Estimates, from a fitted model

For each compound: ML-estimated melting temperature [K]; ML-estimated enthalpy of formation ΔH_f [eV/atom]; ML-estimated volume per atom [Å³]; ML-estimated linear thermal expansion coefficient [10⁻⁶/K]
K2S4SbZn (#121) 990 -0.97 26 28.4
TbLuO3 2500 -3.87 13.8 8.3
Co0.91Al0.09 (#225) 1600 -0.11 11.5 11.4
Bi5Nd3O12 1500 -2.20 16.6 11.0
Ge2NiY 1500 -0.75 17.5 13.0
MgNi 1300 -0.15 14.4 16.7
Mo2Ge 2100 -0.16 15.0 8.3
Bi2FSe2 880 -0.87 25 18.5